Output of a DFT surrogate for possibly hypothetical materials:

Formula; Space group; System; Functional; Remark; Result
BaAl2O7B2; R32, no. 155; substitutional Cs on the Ba site (CsBa); ML-HSE06; further charges may be stable; (-/0) CTL above the VBM 0.64 eV
monolayer PbI2 on Bi(01-12); -; -; ML-r²SCAN+rVV10; -; unrelaxed work of adhesion 0.22 J/m2
ZrV intermetallic; Cmcm, no. 63; (010) surface plane; an ML model of the study of adsorption in HSE06 (starting from r²SCAN's structures); -; hydrogen adsorption energy calculated with the HSE06 hybrid functional -1.05 eV
Mg2Pd2Au; C2/m; -; ML-r²SCAN; -; resistivity ρ at 300 K 4.9 μΩ·cm
CsNaHfBr6; P-31c; -; ML-r²SCAN+rVV10; -; electron band mass 9.8 m_e
CaLu2S4; Pnma; (010) surface; ML-r²SCAN+rVV10; -; γ_surf 0.96 J/m2
Al2Ti4P3N3; Ima2, no. 46; -; ML-PBEsol; -; resistivity ρ at 300 K 36.0 μΩ·cm
terbium titanate; C2/m, #12; substitutional Cu impurity at the Tb site; an ML model of the study of a defect (r²SCAN, against HSE06's band edges); further charges may be stable; defect formation energy (DFE) with EF at the center of the band gap, under defect-favoring growth conditions 1.41 eV
MgIn2Sn intermetallic; P4/mmm, no. 123; -; ML-r²SCAN; -; resistivity ρ at 300 K 11.8 μΩ·cm
Tl (0001) deposited on Al2O3 (100) (β-gallia type); -; -; ML-r²SCAN+rVV10 with HSE06 band edges; -; barrier height ΦBn 2.12 eV
lithium technetium hydride Li3TcH6; P4mm, no. 99; -; ML-r²SCAN; -; resistivity ρ at 300 K 48 μΩ·cm
amorphous Si27.5Zr5.8La2.9O49.8N14; -; -; ML-r²SCAN; a learned potential made the glass; static k value 8.4